# Approximate values from a learned model

[ML-r2SCAN] Ca2 Ge3 La3 Pd10 (P21): intrinsic resistivity at 300 K = 80 μΩ cm
[ML-PBEsol] Ti2ZnN MAX phase: intrinsic resistivity at 300 K = 31.4 μΩ cm
[ML-PBEsol] ordered Ga0.375Al0.625 (Fmmm): intrinsic resistivity at 300 K = 5.0 μΩ cm
[ML-r2SCAN] Pa1 Sb3 (P63/mmc): intrinsic resistivity at 300 K = 43.8 μΩ cm
[ML-PBEsol] Ir2 Ru1 W3 (P4/nmm): intrinsic resistivity at 300 K = 11.1 μΩ cm
[ML-r2SCAN] Ag9 Pd3 Pt4 Y2 Zn8 (P6/mmm): intrinsic resistivity at 300 K = 14.4 μΩ cm
[ML-r2SCAN] Y2InGe (P21/m): intrinsic resistivity at 300 K = 41.9 μΩ cm
[ML-r2SCAN] HfSb (P-6m2): intrinsic resistivity at 300 K = 31.9 μΩ cm
[ML-r2SCAN] HgBSe (R-3m): intrinsic resistivity at 300 K = 36.4 μΩ cm
[ML-PBEsol with spin–orbit coupling] Ag2 Al1 Ni1 (P31m): intrinsic resistivity at 300 K = 6.5 μΩ cm
[ML-r2SCAN] Au1 Pd1 Ti6 (P4/mmm): intrinsic resistivity at 300 K = 51 μΩ cm
[ML-r2SCAN] Cr4 Cu3 S8 (R3m): intrinsic resistivity at 300 K = 116 μΩ cm
[ML-r2SCAN] Ag2 Ba7 Pd2 (Imm2): intrinsic resistivity at 300 K = 104 μΩ cm
[ML-r2SCAN] Si2 Ta3 (P4/mbm): intrinsic resistivity at 300 K = 44.0 μΩ cm
[ML-PBEsol] Fe1 Ir2 Sn1 (I4/mmm): intrinsic resistivity at 300 K = 12.9 μΩ cm
[ML-r2SCAN] C1 Si3 Ti5 (P63/mcm): intrinsic resistivity at 300 K = 65 μΩ cm